Formula & Space group & System & Functional & Remark & Result \\
\hline
GaScS2 & R-3m, No. 166 & - & ML-DFT-r2SCAN & - & predicted electronic band gap 0.5 eV \\
Mo2C (010)/SrO (100), fit 2 & - & - & ML-r2SCAN+rVV10 with HSE06 band edges & this method failed a lab check & electron injection barrier 1.0 eV \\
W2NbTa8 & C2/m, No. 12 & W–Nb antisite pair, charge: 0 & ML-DFT-r2SCAN & - & energy cost of swapping two nearby atoms -0.2 eV \\
AgPS & Pnma, No. 62 & point defect Rh_i & an ML model of the study of a defect (r2SCAN, against HSE06's band edges) & further charges may be stable & ΔEf of the defect at midgap under optimal growth conditions for its formation 3.0 eV \\
AlInAs2 (112) [zincblende (110)]/cubic GeTe (110) interface & - & - & ML-r2SCAN+rVV10 with HSE06 band edges & - & band offset VBM(AlInAs2) − VBM(GeTe) -0.8 eV \\
Ta12Te3SeI28 & P2/m, No. 10 & - & ML-r2SCAN+rVV10 & - & effective mass of a hole (m*h) 6 m0 \\
LaGeBi (1 3 0) & Cmcm, No. 63 & - & ML-DFT-r2SCAN & - & vacuum work function 3.6 eV \\
amorphous Si96Al4 oxide & - & - & an ML model of a learned potential & - & mass density 2.2 g/cc \\
Ca2Au3ZnGe4 & P-4m2 & - & ML-DFT-r2SCAN & - & formation energy per atom -0.4 eV per atom \\
AgYBaTe3 & Cmcm, No. 63 & point defect Ca_Ba & ML-r2SCAN+rVV10 with HSE06 band edges & further charges may be stable & donor level (0/+1) above Ev 0.0 eV \\
ordered Sr0.8Ca0.2O & I4/m, No. 87 & point defect Li_Ca, in the growth limit that most favours this defect & ML-r2SCAN with HSE06 band edges & further charges may be stable & E_form (EF at midgap) 0.1 eV \\
Fe4Mn2Ti6O21 & Fddd, No. 70 & - & ML-r2SCAN+U & without LO-TO splitting & ω_max(Γ) 815 cm⁻¹ \\
Te0.52Se0.34Sb0.14 glass & - & - & ML-r2SCAN+rVV10 & a learned potential made the glass & tensile modulus 19 GPa \\
Ga4Zr15Ge8 & R3, No. 146 & - & ML-DFT-r2SCAN & - & shear modulus 74 GPa \\
amorphous Zr0.8Mg0.2O1.8/Si & - & - & ML-r2SCAN with hybrid band edges & a learned potential made the glass; this method failed a lab check & electron tunneling barrier 1.3 eV \\
Xe (110)/SnNb2O6 (100) stack & - & - & ML-r2SCAN+rVV10 & this method failed a lab check & work of interfacial separation 0.1 J/m² \\